Surrogate-model predictions (not first-principles results):

We ran ML-r2SCAN+rVV10 on Ni(001)/ZrC(110) (remark: this method failed a lab check) and found that its W_sep is 4.45 J/m².